Estimates for ideal, clean interfaces

At the ML-r2SCAN+rVV10 level, BaPd (111) [Cmcm] grown on YCo<sub>5</sub> (11-21) [P6/mmm] shows a work per unit area to separate the interface into two free surfaces of 2.29 J/m2.
At the ML-r2SCAN+rVV10 level, B<sub>13</sub>C<sub>2</sub> (01-12) [R-3m] grown on BaAg<sub>2</sub> (011) [Imma] shows a work per unit area to separate the interface into two free surfaces of 2.2 J/m2.
According to ML-r2SCAN+rVV10, BaAg<sub>2</sub> (112) [Imma] grown on Ag<sub>2</sub>BaGeS<sub>4</sub> (110) [I-42m] (remark: this method failed a lab check: work of separation) has a work per unit area to separate the interface into two free surfaces of 1.56 J/m2.
At the ML-r2SCAN+rVV10 level, Mg<sub>3</sub>Sb<sub>2</sub> (01-11) [P-3m1] grown on BaGeO<sub>3</sub> (001) [P2<sub>1</sub>2<sub>1</sub>2<sub>1</sub>] shows a work per unit area to separate the interface into two free surfaces of 0.42 J/m2.